Estimates from a network trained on simulations for real and hypothetical materials

| formula | space group | case | theory | surface energy γ [J/m^2] |
|---|---|---|---|---|
| (101̄) BaOs₃RhC₄ surface | P2 | - | ML-r²SCAN | 1.31 |
| CeRh2Au | P4/mmm | (001) surface | ML-r²SCAN | 1.59 |
| Sc3Ag2Al4 | C2/m | (001) surface | ML-r²SCAN | 1.38 |
| (110) LiMn₂Ga surface | Fm3̄m | - | ML-r²SCAN | 1.24 |
| (011) Na₂Li₂B₂O₅ surface | Cmcm | - | ML-r²SCAN | 0.61 |
| ZrTi2AuN | P4/mmm | (001) surface | ML-r²SCAN | 2.13 |
| CoCu3Pt8 | Fd-3m | (310) surface | ML-r²SCAN | 1.88 |
| (0001) Ti₃Sb₂N₂ surface | R3̄m | - | ML-r²SCAN | 0.05 |
| BaCdP2O7 | P-1 | (001) surface | ML-r²SCAN+D4 | 0.55 |
| calcium diazide (Ca(N₃)₂) | P2₁/m | (110) surface plane | ML-r²SCAN | 0.28 |
| (112) HfB₃ surface | C2/c | - | ML-r²SCAN | 2.14 |
| (010) BaAg₃GaSe₄ surface | C2/m | - | ML-r²SCAN+rVV10 | 0.48 |
| (010) Mn₃Si₅Pd₃Rh surface | Pmmm | - | ML-r²SCAN | 1.33 |
| (202̄1) Zr₆CrTe₂ surface | P6̄2m | - | ML-r²SCAN | 1.31 |
| (102) Ca₃CoO₄ surface | Pmmm | - | ML-r²SCAN | 0.78 |
| (011̄1) Al₃InSn₃ surface | P3̄m1 | - | ML-r²SCAN | 0.48 |